crystal & space group & functional & minimum unscreened plasma energy over polarizations [eV] \\
\hline
Ba2NiPt & R3m & ML-r2SCAN+rVV10 & 1.8 \\
Ga14ZrAl & Amm2 & ML-r2SCAN meta-GGA & 5.1 \\
Zr2MnZn17Ga2Ag6 & C2/m & ML-r2SCAN meta-GGA & 2.9 \\
YPd$_{2}$Sb$_{2}$O$_{4}$Se$_{2}$ & I4/mmm, #139 & ML-r2SCAN+rVV10 & 0.3 \\
ordered IrRhSn$_{0.5}$Si$_{0.5}$ & P4mm, #99 & ML-r2SCAN meta-GGA & 3.6 \\
La$_{5}$TeAsN & P4/mbm, #127 & ML-r2SCAN+rVV10 & 2.4 \\
SmIrGe2 & Immm & ML-r2SCAN meta-GGA & 2.1 \\
Ca3LaDy3Te8 & R-3m & ML-r2SCAN+rVV10 & 2.7 \\
Sc5Ag & P4/mmm & ML-r2SCAN meta-GGA & 1.7 \\
ZrMg$_{4}$P$_{2}$ & P4$_{2}$/mnm, #136 & ML-r2SCAN meta-GGA & 2.6 \\
Ir$_{2}$In$_{6}$Ga & C2/m, #12 & ML-r2SCAN meta-GGA & 3.6 \\
CaYIr2Al4 & Amm2 & ML-r2SCAN meta-GGA & 3.1 \\
ZrPd5Bi & P4/mmm & ML-r2SCAN meta-GGA & 2.3 \\
Hf$_{2}$NiPdCu$_{2}$Zn$_{2}$ & P$\bar{4}$m2, #115 & ML-r2SCAN meta-GGA & 4.4 \\
SrCu$_{2}$Zn$_{3}$ & P6/mmm, #191 & ML-r2SCAN meta-GGA & 5.8 \\
NbV$_{2}$In & P4/mmm, #123 & ML-r2SCAN meta-GGA & 1.8 \\
La$_{3}$Ni$_{3}$Al & Cmcm, #63 & ML-r2SCAN meta-GGA & 2.3 \\
RuRh$_{5}$Ga$_{6}$ & Immm, #71 & ML-r2SCAN meta-GGA & 4.3 \\
Hf$_{3}$LiN & Imma, #74 & ML-r2SCAN meta-GGA & 2.7 \\
Ca$_{2}$Pd$_{4}$ZnGe$_{3}$ & P$\bar{4}$m2, #115 & ML-r2SCAN meta-GGA & 4.2 \\
La$_{8}$InAu$_{2}$ & Immm, #71 & ML-r2SCAN meta-GGA & 2.2 \\
La$_{2}$Cu$_{2}$Bi & P4/mbm, #127 & ML-r2SCAN meta-GGA & 2.6 \\
GaSnBi & R3m, #160 & ML-r2SCAN+rVV10 & 6.3 \\
Zr3Ni4Si4 & Immm & ML-r2SCAN meta-GGA & 1.4 \\
Sr$_{2}$Ca$_{9}$Mg$_{3}$Cd$_{8}$ & Cmme, #67 & ML-r2SCAN meta-GGA & 2.4 \\
MoCrB$_{2}$ & Amm2, #38 & ML-r2SCAN meta-GGA & 3.2 \\
Ag$_{5}$Ge$_{2}$ & R$\bar{3}$m, #166 & ML-r2SCAN meta-GGA & 6.6 \\
TeZn$_{2}$Ga$_{3}$ & P6/mmm, #191 & ML-r2SCAN meta-GGA & 6.8 \\
Y$_{2}$ScZn$_{3}$ & Pmm2, #25 & ML-r2SCAN meta-GGA & 2.9 \\
Pt4IrGa5 & P4/mmm & ML-r2SCAN meta-GGA & 6.0 \\
CaPtPd$_{2}$Ge$_{2}$ & P$\bar{3}$m1, #164 & ML-r2SCAN meta-GGA & 2.9 \\
Sc$_{4}$Zn$_{12}$Cu$_{2}$Pt$_{4}$Au$_{7}$ & P1, #1 & ML-r2SCAN meta-GGA & 3.4 \\